Properties predicted by machine learning (not first-principles results):

compound & symmetry & theory & elastic constant (C11) [GPa] \\
\hline
Ca6SiN2 & C2/m & ML-r²SCAN+rVV10 & 79 \\
Cd2BeO3 & Imm2 & ML-DFT (r2SCAN) & 202 \\